Values estimated by a neural network for possibly hypothetical materials (not calculations):

Task: estimate the ML-HSE06 hybrid DFT result for Al1 F7 Hf1 (P2₁/c, monoclinic).
Answer: estimated band gap 9.31 eV

Q: What does ML-HSE06 hybrid DFT give for Ba1 N1 Sb2 (C2, monoclinic)?
A: The estimated band gap is 0.00 eV.

Q: What does ML-HSE06 hybrid DFT give for As2 Ca3 O14 Pb3 W1 (P321, trigonal)?
A: The estimated band gap is 4.32 eV.

Task: estimate the ML-HSE06 hybrid DFT result for C24H28B2As4Ni (P-1).
Answer: estimated band gap 2.87 eV

Q: What does ML-HSE06 hybrid DFT give for B2 Nb2 Ru5 V1 (P4/mbm, tetragonal)?
A: The estimated band gap is 0.00 eV.

Task: estimate the ML-HSE06 hybrid DFT result for TeAcVO (P4/nmm).
Answer: estimated band gap 0.74 eV

Q: What does ML-HSE06 hybrid DFT give for S6 Si1 Zr3 (P3̄m1, trigonal)?
A: The estimated band gap is 0.00 eV.

Task: estimate the ML-HSE06 hybrid DFT result for Hf1 Na2 Po1 Se4 (P2/m, monoclinic).
Answer: estimated band gap 1.17 eV

Task: estimate the ML-HSE06 hybrid DFT result for B1 F4 Na1 O4 Se1 Sr1 (Pmmn, orthorhombic).
Answer: estimated band gap 5.93 eV

Task: estimate the ML-HSE06 hybrid DFT result for Br3 La3 O13 Re1 Te3 Zr1 (Pc, monoclinic).
Answer: estimated band gap 2.29 eV

Q: What does ML-HSE06 hybrid DFT give for Ag1 Se2 Y1 (R3̄m, rhombohedral)?
A: The estimated band gap is 2.33 eV.

Q: What does ML-HSE06 hybrid DFT give for Ba1 Br5 Li1 Rb2 (P4̄, tetragonal)?
A: The estimated band gap is 5.48 eV.

Task: estimate the ML-GW (G₀W₀@r²SCAN) result for BaAu2AsS4 (C2221).
Answer: estimated band gap 1.65 eV

Q: What does ML-HSE06 hybrid DFT give for K3GaB2S12O42 (P21/c)?
A: The estimated band gap is 7.18 eV.

Task: estimate the ML-HSE06 hybrid DFT result for Fe4 Ge1 La1 O8 (Cm, monoclinic).
Answer: estimated band gap 1.29 eV

Q: What does ML-HSE06 hybrid DFT give for C₆H₁₈Cl₄N₂Pd (P1̄, triclinic)?
A: The estimated band gap is 3.26 eV.

Q: What does ML-HSE06 hybrid DFT give for C₁₃H₁₂F₂N₄OS (P1̄, triclinic)?
A: The estimated band gap is 3.92 eV.

Q: What does ML-HSE06 hybrid DFT give for Hf4 N6 Sr1 (Cmcm, orthorhombic)?
A: The estimated band gap is 1.46 eV.

Task: estimate the ML-HSE06 hybrid DFT result for Ca1 Sr2 Te3 (P3̄m1, trigonal).
Answer: estimated band gap 2.32 eV

Q: What does ML-HSE06 hybrid DFT give for Ca4 K6 S17 Sn3 U2 (C2/m, monoclinic)?
A: The estimated band gap is 1.95 eV.

Task: estimate the ML-HSE06 hybrid DFT result for Ge1 La2 O1 Pd1 Pt2 (P3m1, trigonal).
Answer: estimated band gap 0.00 eV

Q: What does ML-HSE06 hybrid DFT give for Ga1 In2 N18 Ta9 (R3̄, rhombohedral)?
A: The estimated band gap is 2.24 eV.

Q: What does ML-HSE06 hybrid DFT give for Fr2 I8 Na5 Rb1 (Pccn, orthorhombic)?
A: The estimated band gap is 4.51 eV.

Q: What does ML-HSE06 hybrid DFT give for Ga1 O3 Pr1 (C222₁, orthorhombic) (remark: 4f levels left out)?
A: The estimated band gap is 5.14 eV.

Q: What does an ML model of an optimally tuned hybrid with spin-orbit coupling give for Cu1 S8 Si1 Te9 Y9 (Pc, monoclinic)?
A: The estimated band gap is 0.99 eV.

Task: estimate the ML-HSE06 hybrid DFT result for Li2 O4 Pb3 (P4₁2₁2, tetragonal).
Answer: estimated band gap 3.03 eV

Q: What does ML-HSE06 hybrid DFT give for Ca1 Cr1 F6 K2 (I4/mmm, tetragonal)?
A: The estimated band gap is 3.78 eV.

Task: estimate the ML model of an optimally tuned hybrid with spin-orbit coupling result for K3Sr3GaP4 (P63mc).
Answer: estimated band gap 1.80 eV

Q: What does ML-HSE06+D3 give for ordered MgTe₀.₂₅Se₀.₇₅ (P6mm, hexagonal)?
A: The estimated band gap is 2.97 eV.

Task: estimate the ML-HSE06 hybrid DFT result for S1 Sr1 Te2 Zn2 (Cmc2₁, orthorhombic).
Answer: estimated band gap 2.47 eV

Q: What does ML-HSE06 hybrid DFT give for Ca1 S3 Sn1 (C2/c, monoclinic)?
A: The estimated band gap is 2.08 eV.

Task: estimate the ML-HSE06 hybrid DFT result for Cr1 La1 O4 Tl1 (P2₁/m, monoclinic).
Answer: estimated band gap 2.61 eV